# Properties predicted by machine learning for possibly hypothetical materials

crystal  symmetry  case  method  E_vac − E_F [eV]
triclinic In2NbO3(1 0 -2) slab  P1, no. 1  -  ML-DFT (r2SCAN)  3.84
tetragonal ordered Hf0.5Ti0.5Pt(1 1 8) slab  I4/mmm, no. 139  -  ML-DFT (r2SCAN)  3.91
monoclinic PtPdRh2(1 0 1) slab  Pm, no. 6  -  ML-DFT (r2SCAN)  5.06
orthorhombic HfWZn2(0 4 1) slab  Cmcm, no. 63  -  ML-DFT (r2SCAN)  4.18
YSi5  Cmmm  (021) surface  ML-r2SCAN+rVV10  4.50
hexagonal ordered SrGa1.5Al0.5(10-11) slab  P-6m2, no. 187  -  ML-DFT (r2SCAN)  3.23
tetragonal Ba2Zn4InSn3(1 1 1) slab  P-4m2, no. 115  -  ML-DFT (r2SCAN)  3.54
tetragonal Pd21Ge8(0 0 1) slab  I41/a, no. 88  -  ML-r2SCAN+rVV10  4.79